Ra2AlBiF12 [P42/mcm]; ML-r2SCAN; electron mass (in the ab plane): 1.12 m_e
KMg4As3 [P4/mmm]; ML-r²SCAN+rVV10; electron mass (in the ab plane): 0.31 m_e
Fe3Mn4O12 [R-3]; ML-r²SCAN+U; electron mass (in the ab plane): 3.2 m_e
BaAsF6 [R-3m]; ML-r2SCAN; electron mass (in the ab plane): 3.6 m_e
V2Mg3O8 [#166]; ML-r2SCAN; electron mass (in the ab plane): 7.4 m_e
KSb4F13 [#87]; ML-r²SCAN+rVV10; electron mass (in the ab plane): 1.87 m_e
Cu6Rb3KS5 [#157]; ML-r²SCAN+rVV10; electron mass (in the ab plane): 0.52 m_e
AlTaO4 [#141]; ML-r2SCAN; electron mass (in the ab plane): 1.81 m_e
ZnCuAgSiS4 [#82]; ML-r2SCAN; electron mass (in the ab plane): 0.229 m_e
NbNaS2 [#194]; ML-r2SCAN; electron mass (in the ab plane): 0.75 m_e
Sr2ZnSi2O7 [P-421m]; ML-r2SCAN; electron mass (in the ab plane): 0.44 m_e
GaAgO2 [#194]; ML-r2SCAN; electron mass (in the ab plane): 0.38 m_e
Tl2RbCsOCl2 [#107]; ML-r²SCAN+rVV10; electron mass (in the ab plane): 0.36 m_e
SmNaO2 [#166]; ML-r²SCAN+rVV10; electron mass (in the ab plane): 0.66 m_e
BaPdCr2O8 [P-3]; ML-r2SCAN; electron mass (in the ab plane): 4.8 m_e
InScSrBr6 [#163]; ML-r²SCAN+rVV10; electron mass (in the ab plane): 3.9 m_e